amorphous Er0.5Si0.5O1.27N0.32 on GaAs / ML-r²SCAN with hybrid band edges (remark: a learned potential made the glass; this method failed a lab check; 4f levels left out) / conduction band discontinuity (insulator relative to the semiconductor): 2.46 eV
N4 Nb1 Zr3 [No. 12] / ML-r2SCAN / incompressibility: 275 GPa